Estimated by a model fitted to DFT

Hf0.5Zr0.5O2 in hafnia's polar orthorhombic form, with Hf and Zr in alternate (001) planes, complex of scandium at a hafnium site and zinc on the zirconium site by ML-predicted HSE06 -> E_B (neutral) 0.8 eV